Surrogate-model predictions for real and hypothetical materials (not simulated directly):

ML-r2SCAN meta-GGA predicts that CaRh2CuP [P4/nmm, #129] has an atomization energy per atom with SOC of 4.72 eV/atom.

ML-r2SCAN meta-GGA predicts that TaPd5Ti4 [P4/mmm] has an atomization energy per atom with SOC of 5.20 eV/atom.

ML-r2SCAN meta-GGA gives Zr2Se [P63/mmc, #194] an atomization energy per atom with SOC of 5.57 eV/atom.

ML-r2SCAN meta-GGA gives Pd2CuSb [Fm-3m, #225] an atomization energy per atom with SOC of 3.92 eV/atom.

ML-r2SCAN meta-GGA gives Na4Ag2Mo3O12 [Pmmn] an atomization energy per atom with SOC of 4.83 eV/atom.

ML-r2SCAN meta-GGA gives FeNi6Au [P4/mmm, #123] an atomization energy per atom with SOC of 4.46 eV/atom.

ML-r2SCAN meta-GGA gives As2Pd6Sb [R3, #146] an atomization energy per atom with SOC of 3.96 eV/atom.

ML-r²SCAN+rVV10 gives Ca4Bi2N [I4/mmm, #139] an atomization energy per atom with SOC of 3.65 eV/atom.